Estimates, from a fitted model

Columns: ML-estimated band gap [eV]; ML-estimated volume per atom [Å³]; ML-estimated bulk modulus B [GPa]; ML-estimated elastic modulus E [GPa]; ML-estimated thermal conductivity [W m⁻¹ K⁻¹]
RbCs₀.₇Li₀.₃Cl₂: 7.79 34 17.1 20 0.58
Mg₀.₁₉Mn₀.₈₁SiN₂ (space group Pna2₁): 3.67 11.0 181 230 8.9
Tb₀.₉₄Eu₀.₀₆ClO: 5.41 17.2 90 110 2.73
RbSm₂TlSe₄ (space group Cmcm): 1.85 30 37.5 55 0.96
Sb0.89Nd0.11SeBr: 1.75 29 22.4 27 0.63
MnGa2Se2S2: 3.02 23 46.0 56 2.69
Tl₃PbBr₁.₅Cl₃.₅: 3.05 31 21.6 23 0.313
PdSi₀.₉₄Ge₀.₀₆Se₃: 1.58 24 25.7 31 3.84
PAg: 1.10 19.2 65 65 1.42
SrTi₀.₇Pt₀.₃O₃: 2.25 12.0 157 200 3.15
Ca₃Si₀.₇₆Ge₀.₂₄O: 0.83 21 67 100 1.42
Na₂IrGeS₄: 1.93 21 40.1 45 1.85
SbAgS₂O₇: 3.83 14.3 29.9 39 1.04
CeGa₀.₂Fe₃.₈P₁₂: 0.11 14.0 143 280 12.8
Nd₄(SiS₄)₃: 3.01 23 55 69 1.09
Ce₁.₂Lu₀.₈O₃: 2.94 15.0 137 170 2.99
AgYGeS₄: 2.61 22 49.6 59 1.00
CaCuHS: 2.35 15.1 60 90 2.51
Y₂CoPdO₆: 1.41 11.3 187 190 3.46
LuBi₂I₀.₉₆Br₀.₀₄O₄: 2.13 18.0 75 90 1.32
Ag2CaGe0.7Si0.3S4: 2.11 21 51 43 0.50
Rb2SrSiSe4: 3.12 31 21.7 27 0.72
DyCuO₂: 3.44 15.5 128 100 5.8
SrLi₄(BiO₃)₂: 3.32 13.6 47.6 73 1.38